These calculated values have been blurred a little, so none is exact.

As for the Cu Σ5(210) GB (2× cell) with S_i (site 3) + C_Cu (tight site), the segregation energy per defect with approximate DFT (r2SCAN) comes out at about -0.40 eV.
The table lists the approximate HSE06 + spin-orbit coupling shift of the electron barrier for P in a void of the film (site 3, with 5 Pt and 3 Si as neighbours) at a contact of amorphous Pt0.50Si0.50 on Si, sample 3 (remark: the film changed) as about 0.0 eV.
The approximate HSE06 + spin-orbit coupling data give the hole barrier from the first layer into the second for the In0.0625Ga0.9375As0.8125Sb0.1875–GaAsSb (Sb content 81.25%) heterointerface, coherently strained to (001)-oriented InP as -0.2 eV.
The approximate DFT (r2SCAN) data give the energy relative to the main interface site (in place of Ge, in the interior of Si0.75Ge0.25) for Sb in place of Ge or Si at the interface of Si0.75Ge0.25 on Si(001) (1.69×10¹⁴ per cm²) (remark: the alloy is an ordered stand-in) as about 0.0 eV.
The approximate hybrid DFT (HSE06) data give the transition level above valence band (+1/0) for Be on B's site next to a vacancy of B in cubic BAs (F-43m) (remark: at or just beyond a band edge in HSE06) as 0.01 eV.
The approximate r2SCAN+rVV10 prediction for the work of separation of Cu(001)/NbB(111) is 3.8 J/m².
Density functional theory with approximate DFT (r2SCAN) puts the unrelaxed work of separation for largely disordered Pt3Zr/a-HfSiO4, with 7 O/nm² at the interface (remark: a learned potential made the glass) at 2.1 J/m².
Method: approximate DFT (r2SCAN); property: binding energy (positive if they attract) (F_N(0) + Si_Ga(+1) → F_N–Si_Ga(+1)); structure: a F_N-Si_Ga pair in hexagonal GaN; value: about -0.2 eV.
The predicted valence offset (film less substrate) for PtGeSe(010) (Pca21) on SrCuAs(10-10) (P63/mmc), using approximate r2SCAN+rVV10 with HSE06 band edges, is about -1.23 eV.
If approximate DFT (r2SCAN) is used for Al on Hf's site next to Al on Hf's site in HfZrO4 (Pc, an ordered alloy) (remark: the host may rearrange around Al_Hf–Al_Hf(0)), the resulting binding energy (positive if they attract) (Al_Hf(0) + Al_Hf(0) → Al_Hf–Al_Hf(0)) is 1.1 eV.
